Estimates from a network trained on simulations for real and hypothetical materials (not first-principles results).

crystal & method & remark & formation energy per atom (E$_{form}$) [eV/atom] \\
\hline
HfTe glass (atomic ratio Hf:Te = 18:82) & ML-r2SCAN+rVV10 & a learned potential made the glass & -0.25 \\
amorphous Al82Ta11Sc7 oxide & ML-r2SCAN+rVV10 & a learned potential made the glass & -3.24 \\
amorphous Sn57Te27Hf9In7 oxide & ML-r2SCAN+rVV10 & a learned potential made the glass & -1.81 \\
glassy ZrMoGeB (atomic ratio Zr:Mo:Ge:B = 67:11:14:8) & ML-DFT (r2SCAN) & a learned potential made the glass & -0.22 \\